Q: What does ML-r²SCAN give for CoGa3 on GaSb(110)?
A: The γ_int is 0.8 J m⁻².

Q: What does ML-r²SCAN give for Ge12H2Hf11Sc3Si [P3m1, no. 156]?
A: The ρ(300 K) is 41 μΩ-cm.

Q: What does ML-r2SCAN+rVV10 with HSE06 band edges give for Cmcm TiSi2(010) on Fm-3m CaSe(100), fit 2 (remark: this method failed a lab check)?
A: The Schottky barrier height for electrons is 0.6 eV.

Task: estimate the ML-r²SCAN result for Bi2MnS7Sb2 [P-1, no. 2].
Answer: mh 2.2 mₑ

Task: estimate the ML-HSE06 + spin-orbit coupling result for an Al0.75Ga0.25As0.375Sb0.625/In0.25Al0.75As0.75Sb0.25 heterostructure, coherently strained to (001)-oriented InP (remark: this method failed a lab check).
Answer: band offset VBM(Al0.75Ga0.25As0.375Sb0.625) − VBM(In0.25Al0.75As0.75Sb0.25) 0.3 eV

Task: estimate the ML-PBEsol + spin-orbit coupling result for Ca2AgAu2 intermetallic [P4/mbm, no. 127].
Answer: ρ(300 K) 18 μΩ-cm

Task: estimate the ML-r2SCAN with HSE06 band edges result for Nb3Ga2 on diamond(111) (remark: this method failed a lab check).
Answer: Schottky barrier height for electrons 4.0 eV

Task: estimate the ML-r²SCAN result for glassy (ZnO)0.69(ZrO2)0.31 (remark: a learned potential made the glass).
Answer: total dielectric constant (electronic + ionic) 17

Q: What does an ML model of a learned potential give for glassy (SiO2)0.83(Sc2O3)0.105(La2O3)0.064?
A: The density is 2.9 g cm⁻³.

Task: estimate the ML-r2SCAN+rVV10 with HSE06 band edges result for monolayer antimonene on a NiSi2(111) electrode (remark: this method failed a lab check).
Answer: Schottky barrier height for electrons 0.9 eV

Task: estimate the ML-r2SCAN+rVV10 result for CsFHI [Cm, no. 8] (at 300 kelvin).
Answer: phonon thermal conductivity of the isotopically pure crystal 0.6 W/m-K

Q: What does an ML model of a learned potential give for amorphous Sb62La24Ta14 oxynitride with 20% N?
A: The density is 5.8 g cm⁻³.

Q: What does ML-r2SCAN+rVV10 give for glassy (SnO2)0.57(WO3)0.22(SiO2)0.21 (remark: a learned potential made the glass)?
A: The elastic modulus is 79 GPa.

Task: estimate the ML-r²SCAN result for ZrMnGa2 intermetallic [P4/mmm, no. 123].
Answer: ρ(300 K) 24 μΩ-cm

Q: What does ML-r²SCAN give for a (21-31)-oriented surface of cobalt gold selenide (CoAu6Se8) [R-3, no. 148]?
A: The E_ads(O) from r2SCAN is 1.6 eV.

Task: estimate the ML-r²SCAN result for sodium gold germanide (Na3AuGe4) [Pmmn, no. 59] (remark: without LO-TO splitting).
Answer: ω_max(Γ) 249 cm⁻¹

Task: estimate the ML-r²SCAN result for Rh2Si on Ga2AsSb(001).
Answer: γ_int 0.8 J m⁻²

Q: What does ML-r²SCAN give for Mn4Co5Pt intermetallic [C2/m, no. 12]?
A: The ωp is 3.5 eV.

Task: estimate the ML-r2SCAN+U result for chromium niobium oxide (CrNbO5) [P21/m, no. 11].
Answer: E_form -2.3 eV per atom

Task: estimate the ML-r2SCAN+rVV10 with HSE06 band edges result for a F substitutional on O (F_O) in C20H15NO3 [P-1, no. 2] (remark: further charges may be stable).
Answer: charge-state transition level (-/0) referenced to the VBM 3.2 eV

Task: estimate the ML-HSE result for Sr2SbO3P [Cmce].
Answer: ε∞ 5.1

Q: What does ML-r2SCAN+rVV10 give for a film of rock-salt HoN(100) on cubic NdSe(100) (remark: this method failed a lab check)?
A: The W_sep is 1.0 J m⁻².

Task: estimate the ML-r2SCAN+rVV10 result for glassy (HfO2)0.718(Al2O3)0.128(Ta2O5)0.083(Lu2O3)0.071 (remark: a learned potential made the glass).
Answer: elastic modulus 140 GPa

Q: What does ML-r2SCAN+rVV10 with HSE06 band edges give for rhombohedral CaPdF6(01-12) covered by rhombohedral MoS2(0001)?
A: The band offset VBM(MoS2) − VBM(CaPdF6) is 3.6 eV.